A fitted model's guesses for known or invented materials.

When HfN [R-3m] is calculated with ML-r²SCAN, the electron-phonon resistivity at 300 K is 24.5 μΩ·cm.
When Ga3Fe4Co4Ge2Pt3 [Im-3m] is calculated with ML-GGA-PBEsol, the electron-phonon resistivity at 300 K is 21.7 μΩ·cm.